Estimates for ideal, clean interfaces

ML-r2SCAN+rVV10 gives the ZrB2(11-20)/OsAl2(101) interface (remark: this method failed a lab check: work of separation) a work of separation of 3.76 J/m². ML-r2SCAN+rVV10 predicts that the Co2MnSi(111)/AgCuS(010) interface (remark: this method failed a lab check: work of separation) has a work of separation of 2.54 J/m². ML-r2SCAN+rVV10 predicts that I4/mmm In(110) on F-43m InAs(110) (remark: this method failed a lab check: work of separation) has a work of separation of 0.77 J/m². ML-r2SCAN+rVV10 gives the Ti3AlC(111)/Mg4Nb2O9(0001) interface (remark: this method failed a lab check: work of separation) a work of separation of 2.34 J/m². ML-r2SCAN+rVV10 predicts that the Ba3TiS5(001)/IrP3(100) interface has a work of separation of 1.23 J/m². ML-r2SCAN+rVV10 predicts that Pm-3n W(100) on Fm-3m YP(100) has a work of separation of 2.74 J/m². ML-r2SCAN+rVV10 gives the HoTl(100)/Bi3Se4(0001) interface a work of separation of 2.91 J/m². ML-r2SCAN+rVV10 predicts that the Nb4AlC3(0001)/BaMoO3(111) interface has a work of separation of 2.98 J/m². ML-r2SCAN+rVV10 gives P4/nmm PbClF(001) on Pnnm FeAs2(101) a work of separation of 0.7 J/m². ML-r2SCAN+rVV10 predicts that the Y5Si3(10-10)/ZnWO4(010) interface (remark: this method failed a lab check: work of separation) has a work of separation of 2.18 J/m². ML-r2SCAN+rVV10 gives the Sc5Si3(10-10)/Ba3P4(010) interface (remark: this method failed a lab check: work of separation) a work of separation of 1.44 J/m². ML-r2SCAN+rVV10 gives the TiRe(100)/NaRhO2(10-14) interface (remark: this method failed a lab check: work of separation) a work of separation of 4.56 J/m². ML-r2SCAN+rVV10 predicts that the Si(111)/SbI3(0001) interface has a work of separation of 0.99 J/m². ML-r2SCAN+rVV10 gives the ScTe(10-10)/Os(10-10) interface a work of separation of 2.11 J/m². ML-r2SCAN+rVV10 gives the TaN(10-11) (P-62m)/RbSmS2(11-20) interface (remark: this method failed a lab check: work of separation) a work of separation of 1.43 J/m². ML-r2SCAN+rVV10 gives the NdSb(100)/PrMg2(111) interface a work of separation of 1.47 J/m². ML-r2SCAN+rVV10 gives P21/m ZrTe3(001) on I-42d CdGeAs2(110) (remark: this method failed a lab check: work of separation) a work of separation of 0.25 J/m². ML-r2SCAN+rVV10 predicts that Ba(110) deposited on YAlO3(010) (remark: this method failed a lab check: a work of adhesion's change between two substrates) has a work of separation of 2.26 J/m². ML-r2SCAN+rVV10 predicts that the CsBr(110)/SiO2(100) (P41212) interface has a work of separation of 1.16 J/m². ML-r2SCAN+rVV10 predicts that the V8N(100)/Nd2O2Se(0001) interface (remark: this method failed a lab check: work of separation) has a work of separation of 2.2 J/m². ML-r2SCAN+rVV10 gives the Hf5Ge3(10-11)/Cu(111) interface a work of separation of 2.98 J/m². ML-r2SCAN+rVV10 gives the Ti2GaN(0001)/TiSi2(010) (Cmcm) interface a work of separation of 5.2 J/m². ML-r2SCAN+rVV10 gives P42/n Zr3Si(100) on I4mm BaSrTi2O6(110) [perovskite (100)] (remark: this method failed a lab check: work of separation) a work of separation of 2.93 J/m². ML-r2SCAN+rVV10 predicts that the NaI(100)/tetragonal BaTiO3(100) interface has a work of separation of 0.35 J/m². ML-r2SCAN+rVV10 predicts that the Co2MnSi(111)/Ta2Ni(211) interface has a work of separation of 5.11 J/m². ML-r2SCAN+rVV10 predicts that the MoP(0001)/Cu(111) interface has a work of separation of 4.04 J/m². ML-r2SCAN+rVV10 gives the ScNiSb(110)/Cu3AsS4(010) interface a work of separation of 1.89 J/m². ML-r2SCAN+rVV10 predicts that the MgAg(110)/Mg3Sb2(10-11) interface (remark: this method failed a lab check: work of separation) has a work of separation of 0.92 J/m². ML-r2SCAN+rVV10 predicts that the Sb(0001)/SnNb2O6(001) interface (remark: this method failed a lab check: work of separation) has a work of separation of 0.3 J/m². ML-r2SCAN+rVV10 predicts that the BaAg2(011)/Sc2C(10-10) interface has a work of separation of 1.48 J/m². ML-r2SCAN+rVV10 gives P63/mmc Cr2AlC(0001) on P63/mmc C(0001) a work of separation of 1.58 J/m². ML-r2SCAN+rVV10 gives the Nb3Al2C(100)/YB4(001) interface a work of separation of 3.96 J/m².